Estimates from a network trained on simulations for known or invented materials.

Compound; Symmetry; Case; Functional; Remark; (0/-1) acceptor level above the valence band [eV]
TlNaO2; R-3m, No. 166; Pr(Na) defect; ML-r²SCAN with HSE06 band edges; "further charges may be stable; 4f levels left out"; 2.24
KMgF3; Pm-3m, No. 221; K(Mg) defect; ML-HSE06; further charges may be stable; 1.52
SrSnO3; Pnma; Li on Sr's site; ML-r²SCAN with HSE06 band edges; further charges may be stable; 0.89
CuP2Se; Pbca, No. 61; N(Se) defect; ML-r²SCAN+rVV10 with HSE06 band edges; further charges may be stable; 0.47
Na2Y2HfS6; C2/m; Fe on Y's site; ML-HSE06; further charges may be stable; 1.22
Bi2Ti2O7; C2/m, No. 12; Cl(O) defect; ML-r²SCAN with HSE06 band edges; further charges may be stable; 3.49
WMoSe2S2; P-6m2, No. 187; Ta(W) defect; ML-DD-RSH-CAM; further charges may be stable; 0.06
AgAlGe2O6; C2/c, No. 15; O(i) defect; ML-HSE06; further charges may be stable; 1.33
Mg2InSbN4; Pmn2_1, No. 31; Li(Mg) defect; ML-DD-RSH-CAM; further charges may be stable; 1.28
CaB4S7; Pmn2_1, No. 31; N(S) defect; ML-r²SCAN with HSE06 band edges; further charges may be stable; 0.49
monoclinic palladous nitrate (Pd(NO3)2); P21/c, no. 14; substitutional terbium on the palladium site; ML-r²SCAN+rVV10 with HSE06 band edges; "further charges may be stable; 4f levels left out"; 2.66
SrMn2As2; I4/mmm, No. 139; As(i) defect; ML-r²SCAN+rVV10 with HSE06 band edges; further charges may be stable; 0.60
PMoS2Se2; P-6m2, No. 187; V(Se) defect; ML-r²SCAN+rVV10 with HSE06 band edges; further charges may be stable; 1.08
Ge3N4; Fd-3m, No. 227; V(N) defect; ML-r²SCAN with HSE06 band edges; further charges may be stable; 3.05
RbNdMo2O8; Pbcn, No. 60; Mg(Nd) defect; ML-DD-RSH-CAM; "further charges may be stable; 4f levels left out"; 2.67
Sr3Al3Ti2SbO14; P-1; Sb vacancy; ML-r²SCAN with HSE06 band edges; further charges may be stable; 1.86
ZrNbO4; C2/c, No. 15; Ti(Nb) defect; ML-HSE06; further charges may be stable; 0.65
Sc2O3; Ia-3; Mg on Sc's site; ML-r²SCAN with HSE06 band edges; further charges may be stable; 0.96
Ga4SnS7; Pc, No. 7; N(S) defect; ML-r²SCAN with HSE06 band edges; further charges may be stable; 0.68
GaAl3O6; P-1, No. 2; Y(Al) defect; ML-r²SCAN with HSE06 band edges; further charges may be stable; 6.04
Ru2Ge3; Pbcn; Sn on Ge's site; ML-DD-RSH-CAM; further charges may be stable; 0.81
Sr4Nb2O9; P6_3/m, No. 176; Cr(Nb) defect; ML-HSE06; further charges may be stable; 2.11
SrAs2S4; P1; interstitial Sr; ML-r²SCAN with HSE06 band edges; further charges may be stable; 1.66
AlIn5Ga2Sb8; Cmcm, No. 63; Sb(i) defect; ML-HSE06; further charges may be stable; 0.48
HfSnS3; Pnma; Sb on Sn's site; ML-r²SCAN+rVV10 with HSE06 band edges; further charges may be stable; 1.50
SiS3; P21/m; P on S's site; ML-r²SCAN+rVV10 with HSE06 band edges; further charges may be stable; 1.78
CuAu-ordered CuAlS2; -; Zn(Cu) defect; ML-HSE06; further charges may be stable; 2.61
CaLu2HfSe6; C2, No. 5; V(Se) defect; ML-HSE06; further charges may be stable; 2.32
AgNb2PS10; C2/c; Sb on S's site; ML-HSE06; further charges may be stable; 1.03
SrYF5; C2/c, No. 15; O(F) defect; ML-HSE06; further charges may be stable; 3.98
Cu2MgSiTe3S; Cm, No. 8; V(Te) defect; ML-r²SCAN with HSE06 band edges; further charges may be stable; 1.21
ZnMgVO4; Cmcm, No. 63; Zn(Mg) defect; ML-HSE06; further charges may be stable; 2.82